Crystal, Space group, Functional, B/G ratio
Y8As3PS3, I4/mmm, ML-DFT-r2SCAN, 1.6
NaGdHfO4, P4/nmm, ML-DFT-r2SCAN, 2.3
La2CdSe4, Fd-3m, ML-r2SCAN+rVV10, 3.8
MoSn2, P6_222, ML-DFT-r2SCAN, 1.6